Surrogate-model predictions for known or invented materials (not simulated directly).

cobalt rhodium telluride CoRh2Te2 (Ibam, no. 72); ML-r2SCAN; SOC-corrected formation energy: -0.15 eV atom⁻¹
intermetallic Y3Au2Zn9 (Immm, no. 71); ML-r2SCAN; ε2^inter(2 eV): 16.1
Mn10H10Br6N2O2Ru (P-1, no. 2); ML-r2SCAN+rVV10; predicted SOC-corrected minimum direct gap: 1.57 eV
LaMn5Sb2 (Immm); ML-r2SCAN; lowest plasma frequency ωp: 1.53 eV
a-Si–Al–Ca–O (26.3 at.% Si, 5.3 at.% Al, 3.9 at.% Ca and 64.5 at.% O); ML-r2SCAN+rVV10 (remark: a learned potential made the glass); cation coordination number (mean): 4.22
MgSi2S5 (I-4m2, no. 119); ML-r2SCAN+rVV10; cohesive energy of the solid: 4.26 eV atom⁻¹
lead nickel tin oxide PbNi2SnO6 (R3, no. 146); ML-r2SCAN+U; predicted logarithmic volume derivative of the minimum direct bandgap: -1.66 eV
Cd2NiTeO6 (R3, no. 146); ML-r2SCAN; in-plane (ab) hole effective mass: 4.6 m0
Ca8La7Ru8N (Fmmm); ML-r2SCAN; solar absorptance at zero transmittance: 45.6 %
Sr2Pd(VO4)2 (C2/m, no. 12); ML-r2SCAN shifted to the HSE06 gap; direct optical absorption onset E_onset at 10 μm⁻¹: 4.16 eV
CuAg2IrSe4 (I-42m); ML-r2SCAN+rVV10; hyperbolic bandwidth: 0.000 eV
La2O2(PbN2) (R-3m, no. 166), evaluated at temperature T = 300 K; ML-r2SCAN; phonon frequency below which 50% of the heat is carried: 54.7 cm^-1